Neural-network predictions for materials that may not exist (not simulated directly)

Formula	Space group	System	Theory	Remark	Result
CaTiO3 (001)/Bi (0001) interface	-	-	ML-r²SCAN+rVV10 with HSE06 band edges	-	Schottky barrier to the conduction band 0.67 eV
triclinic Na4PbO3	No. 2	-	ML-r²SCAN+rVV10	-	shear modulus G 24.3 GPa
trigonal Sr3Y2Si3B3H9	No. 156	-	ML-r²SCAN	-	hole eff. mass 0.69 m0
IrGa3	Immm	-	ML-r²SCAN	-	plasma frequency 4.11 eV
orthorhombic CaLaAgS3	No. 62	La antisite on the Ca site (La_Ca), growth conditions giving the lowest defect formation energy	ML-r²SCAN with HSE06 band edges	further charges may be stable	defect formation energy at mid-gap 0.07 eV
triclinic Sc3TaNb7PC7	No. 2	-	ML-r²SCAN	-	shear modulus G 123 GPa
InAs0.4375P0.5625/GaAs0.25P0.75 on AlAs0.5625P0.4375(001)	-	-	ML-HSE06 + SOC	this method failed a lab check	conduction-band offset (second layer minus the first layer) 0.54 eV
MnO3	Pm-3m	(100) surface	ML-r²SCAN+rVV10	-	E_vac − EF 6.79 eV
triclinic Sr2MnOsO6	No. 2	-	ML-r²SCAN+U	-	plasma frequency 1.18 eV
triclinic MnInF6	No. 2	-	ML-r²SCAN+U+rVV10	-	electron effective mass 4.4 m0
tetragonal TaCu2SbAu2O8 (110) surface	No. 88	-	ML-PBEsol	-	specific surface energy 0.75 J/m2
SrTa2O6 (100)/SiC (110) [F-43m]	-	-	ML-r²SCAN+rVV10 with HSE06 band edges	-	valence-band offset (film minus the substrate) -3.35 eV
Ba2ZnN2 (001)/ZnTe (100), lattice match 2	-	-	ML-r²SCAN+rVV10 with HSE06 band edges	-	valence-band offset (film minus the substrate) 0.63 eV
orthorhombic CsVN2 (110) surface	No. 64	-	ML-r²SCAN	-	specific surface energy 0.40 J/m2
tetragonal Co2ScGeO	No. 123	-	ML-r²SCAN	-	bulk modulus K 157 GPa
a-Ag11P89	-	-	ML-r²SCAN+rVV10	a learned potential made the glass	formation energy per atom 0.10 eV per atom
hexagonal Rb3O (0001) surface	No. 193	-	ML-r²SCAN+rVV10	-	specific surface energy 0.09 J/m2
trigonal SrLi2HgSbP	No. 150	-	ML-r²SCAN+rVV10	-	estimated band gap Eg 0.48 eV
monoclinic Bi7Cu8Ag(P2Se6)8	No. 5	-	ML-HSE06+D3	-	estimated band gap Eg 1.31 eV
CoAl(110) on Si-ended W5Si3(110) (W5Si3 structure)	-	-	ML-r²SCAN+rVV10	this method failed a lab check	ideal work of separation (W_sep) 3.46 J/m2
Pb4FeSb3O13	R3m	-	ML-r²SCAN+U	-	heat of formation -1.61 eV per atom
orthorhombic PdAu3Zn3	No. 59	-	ML-r²SCAN	-	shear modulus G 27.7 GPa
ScAg4 on H-terminated diamond(111)	-	-	ML-r²SCAN	-	specific interface energy γi -0.02 J/m2
hexagonal ScHf12Al3	No. 189	-	ML-r²SCAN	-	plasma frequency 2.54 eV